Values estimated by a neural network (not calculations).

ML-r²SCAN+rVV10 run on gallium(010) on Mo-terminated strontium molybdate(IV) (001) finished: spacing = 2.2 Å
ML-r²SCAN+rVV10 run on vanadium(110) on diplatinum silicide (101) finished: spacing = 1.9 Å
ML-r²SCAN+rVV10 run on zinc(0001) on calcium titanate (001) finished: spacing = 2.4 Å
ML-r²SCAN+rVV10 run on tungsten(110) on Zr-terminated zirconium diboride (0001) finished: spacing = 2.6 Å
ML-r²SCAN+rVV10 run on barium(110) on yttrium fluoride (001) finished: spacing = 1.9 Å
ML-r²SCAN+rVV10 run on Cu(001) on Mo2C(110) (ζ-Fe2N structure) finished: spacing = 1.6 Å
ML-r²SCAN+rVV10 run on Al(001) on Si-ended La2SiO5(010) (X1 oxyorthosilicate structure) finished: spacing = 1.7 Å
ML-r²SCAN+rVV10 run on Ag(111) on MoSi-ended Mo3Si(001) (A15 structure) finished: spacing = 2.1 Å
ML-r²SCAN+rVV10 run on Rh(111) on MoSi2(101) (molybdenum disilicide structure) finished: spacing = 1.7 Å
ML-r²SCAN+rVV10 run on NiAl(110) on TiSi(110) (FeB structure) finished: spacing = 1.7 Å
ML-r²SCAN+rVV10 run on iron(110) on N-terminated ditantalum nitride (0001) finished: spacing = 1.4 Å
ML-r²SCAN+rVV10 run on beryllium(0001) on lanthanum indate (100) finished: spacing = 1.5 Å
ML-r²SCAN+rVV10 run on ruthenium(0001) on Ru-terminated ruthenium monosilicide (111) finished: spacing = 1.9 Å
ML-r²SCAN+rVV10 run on copper(111) on B-terminated titanium diboride (0001) finished: spacing = 1.8 Å
ML-r²SCAN+rVV10 run on Pt(001) on ZrN(001) (rock salt structure) finished: spacing = 2.3 Å
ML-r²SCAN+rVV10 run on Ir(111) on In2O3(11−20) (corundum structure) finished: spacing = 1.9 Å
ML-r²SCAN+rVV10 run on calcium(111) on niobium pentoxide (111) finished: spacing = 0.9 Å
ML-r²SCAN+rVV10 run on potassium(110) on titanium monoboride (101) finished: spacing = 2.4 Å
ML-r²SCAN+rVV10 run on tantalum(110) on tantalum carbide (001) finished: spacing = 1.8 Å
ML-r²SCAN+rVV10 run on iridium(001) on dimolybdenum nitride (100) finished: spacing = 2.1 Å
ML-r²SCAN+rVV10 run on Fe(110) on NiSi2(110) (fluorite structure) finished: spacing = 1.9 Å
ML-r²SCAN+rVV10 run on Pt(001) on Mo2C(110) (ζ-Fe2N structure) finished: spacing = 1.7 Å
ML-r²SCAN+rVV10 run on titanium(0001) on sodium tantalate (001) finished: spacing = 1.0 Å
ML-r²SCAN+rVV10 run on silver(001) on calcium zirconate (001) finished: spacing = 2.2 Å